Task: estimate the ML-r2SCAN with HSE06 band edges result for N_{S} in Be2 S1 Te1 in I-42d (remark: further charges may be stable).
Answer: (0/-1) acceptor level above the valence band 0.18 eV